{"formula": "La6In9Ni27Ir5Pt12", "sg": "P4mm", "xc": "ML-r²SCAN", "spin polarisation of current [%]": 31}
{"formula": "BaMgGe", "sg": "P4/nmm", "xc": "ML-r²SCAN", "elastic constant (C33) [GPa]": 46}
{"formula": "FrSbF6", "sg": "R-3", "xc": "ML-r2SCAN + spin-orbit coupling", "r2SCAN gap with the coupling [eV]": 6.11}
{"formula": "Cr6Ni9Ir10Pt10", "sg": "R-3m", "xc": "ML-r²SCAN", "spin polarisation at Fermi level [%]": -1}
{"formula": "K3HoSi3O8(OH)2", "sg": "P2", "xc": "ML-r2SCAN shifted to the HSE06 gap", "efficiency of an ideal solar cell 0.5 μm thick by direct absorption [%]": 0.0}
{"formula": "LaMoN3", "sg": "Pna2_1", "xc": "ML-r²SCAN", "electron mass (along c) [m_e]": 0.85}
{"formula": "Ti6IrAs2", "sg": "P-62m", "xc": "ML-r²SCAN", "mean interband ε2 from 800 to 2500 nm": 44.4}
{"formula": "YFe4Bi12", "sg": "Im-3", "xc": "ML-r²SCAN", "interband ε2 (5 eV)": 6.67}
{"formula": "Ir3NbB2", "sg": "Pm", "xc": "ML-r²SCAN", "interband ε2 (1.25 eV)": 25.0}
{"formula": "YSr2Ru3", "sg": "P4/mmm", "xc": "ML-r²SCAN", "resistivity times mean free path along worst axis [×10⁻¹⁶ Ω m²]": 18.1}
{"formula": "Fr3Cs16K4Rb9H32", "sg": "R-3m", "xc": "ML-HSE06", "predicted band gap with spin-orbit coupling [eV]": 2.98}
{"formula": "Tl2Pb(TeO4)2", "sg": "R-3m", "xc": "ML-r2SCAN+rVV10 shifted to the HSE06 gap", "Abbe number": 21.9}